Machine-learning estimates, not calculations

Q: What does ML-predicted r2SCAN+rVV10 give for Al-terminated γ-LiAlO2-type LiAlO2(101) covered by Tl(0001) (remark: this method failed a lab check: a work of adhesion's change between two substrates)?
A: The W_sep is 0.67 J/m².

Q: What does ML-predicted r2SCAN+rVV10 give for Co2Si(001) grown on ZrGe2(021)?
A: The W_sep is 3.02 J/m².